Rough figures, taken from calculations and perturbed at random.

Evaluating the (+2/0) thermodynamic transition level above the valence band edge for a nearest-neighbor H_i–H_i pair in ZrHfO4 (Pc, No. 7, chemically ordered alloy) with approximate r²SCAN gives 2.9 eV.
What does approximate r²SCAN give for the (+2/+1) thermodynamic transition level above the valence band edge of Si on Zn's site next to a vacancy of Zn in wurtzite ZnO (P63mc)? -0.7 eV.
The table lists the approximate HSE06 (0/−2) thermodynamic transition level above the valence band edge for a nearest-neighbor Be_Al–Ge_Al pair in AlN as about 5.15 eV.
In the case of a nearest-neighbor C_O–Vac_O pair in monoclinic Ga2O3 (remark: the host may rearrange around C_O–v_O(+4)), the (+4/+2) thermodynamic transition level above the valence band edge from approximate HSE06 is about 2.0 eV.
